Estimates for ideal, clean interfaces

| formula | method | remark | work of separation W_sep [J m-2] |
|---|---|---|---|
| t-ZrO₂ (001) covered by Pd (110) | ML-predicted r2SCAN+rVV10 | this method failed a lab check: work of separation | 1.31 |
| NiB (010) covered by V₃Ge (100) | ML-predicted r2SCAN+rVV10 | - | 4.07 |
| I4/mcm Ta2Ni(110) on Pm-3m YMg(110) | ML-predicted r2SCAN+rVV10 | - | 3.21 |
| Fm-3m Co(111) on P63mc CdS(10-10) | ML-predicted r2SCAN+rVV10 | this method failed a lab check: work of separation | 1.45 |
| BaNiO₃ (10-10) covered by MgTi₂O₅ (001) | ML-predicted r2SCAN+rVV10 | - | 0.91 |
| rhombohedral Ga₂O₃ (01-12) covered by CaPtO₃ (110) | ML-predicted r2SCAN+rVV10 | - | 1.45 |
| Pm-3m TiTc(110) on Pbcn W2C(010) | ML-predicted r2SCAN+rVV10 | - | 5.27 |
| LiAlO₂ (100) (γ-LiAlO2 type) with a Sc (0001) overlayer | ML-predicted r2SCAN+rVV10 | this method failed a lab check: a work of adhesion's change between two substrates | 1.04 |
| Ir₂P (110) covered by MgB₂ (10-11) | ML-predicted r2SCAN+rVV10 | - | 3.23 |
| RuP₂ (001) covered by Cu (100) | ML-predicted r2SCAN+rVV10 | this method failed a lab check: work of separation | 2.68 |
| P63/mmc Ti2InN(0001) on Fm-3m Ca(111) | ML-predicted r2SCAN+rVV10 | - | 2.37 |
| LuS (100) covered by Pd (100) | ML-predicted r2SCAN+rVV10 | - | 3.66 |
| CdZnTe₂ (112) [zincblende (110)] covered by MgSe₂ (110) | ML-predicted r2SCAN+rVV10 | - | 0.79 |
| P63mc MoN(10-10) on Pm-3m HoTl(100) | ML-predicted r2SCAN+rVV10 | - | 3.56 |
| Dy₂O₂Te (101) covered by Bi₄Se₃ (0001) | ML-predicted r2SCAN+rVV10 | this method failed a lab check: work of separation | 0.46 |
| Sb (0001) covered by Cu₂SnTe₃ (101) | ML-predicted r2SCAN+rVV10 | - | 0.51 |
| WSi₂ (001) covered by TaNi₂ (112) | ML-predicted r2SCAN+rVV10 | - | 5.12 |
| Cmcm ScSi(111) on P-31m BaSb2O6(10-12) | ML-predicted r2SCAN+rVV10 | this method failed a lab check: work of separation | 2.25 |
| Nb₃Si (110) covered by W₂C (010) | ML-predicted r2SCAN+rVV10 | - | 5.79 |
| Na₃Sb (0001) covered by NaRhO₂ (0001) | ML-predicted r2SCAN+rVV10 | - | 1.35 |
| CoF₂ (100) covered by MgWO₄ (010) | ML-predicted r2SCAN+rVV10 | - | 0.67 |
| Pm-3m HoMg(100) on C2/m Ga2O3(100) | ML-predicted r2SCAN+rVV10 | this method failed a lab check: work of separation | 2.16 |
| ScSe (100) covered by FeRh (100) | ML-predicted r2SCAN+rVV10 | - | 1.82 |
| P63/mmc NbSe2(0001) on Pm-3n Cr3Si(111) | ML-predicted r2SCAN+rVV10 | - | 2.31 |
| Cccm SrGa2Te4(010) on F-43m BAs(111)B | ML-predicted r2SCAN+rVV10 | - | 0.63 |
| P-4m2 InGaAs2(100) [zincblende (110)] on I4/mmm Bi2O2Se(103) | ML-predicted r2SCAN+rVV10 | - | 0.84 |
| Na (110) covered by DyH₂ (111) | ML-predicted r2SCAN+rVV10 | - | 0.65 |
| P-3m1 Ta2C(0001) on Pm-3m SrTl(111) | ML-predicted r2SCAN+rVV10 | - | 2.37 |
| TaN-ended TaN (10−11) (tungsten carbide structure) with a Co (0001) overlayer | ML-predicted r2SCAN+rVV10 | this method has passed no lab check, and failed one on pairs that react | 3.79 |
| Ta₂Si (112) covered by NiSb (0001) | ML-predicted r2SCAN+rVV10 | - | 4.3 |
| Ccce AuSn4(010) on R-3m AgInO2(01-12) | ML-predicted r2SCAN+rVV10 | this method failed a lab check: work of separation | 0.9 |
| Si₂CN₄ (100) covered by hexagonal C (0001) | ML-predicted r2SCAN+rVV10 | this method failed a lab check: work of separation | 0.32 |